Properties predicted by machine learning for known or invented materials (not simulated directly).

Q: What does ML-r²SCAN+rVV10 shifted to the HSE06 gap give for RbIn2PuBr6 [P1]?
A: The optical anisotropy Δn in the long-wavelength limit is 0.042.

Task: estimate the ML-r²SCAN+U shifted to the HSE06 gap result for MgFeVF6 [C2].
Answer: optical anisotropy Δn in the long-wavelength limit 0.0210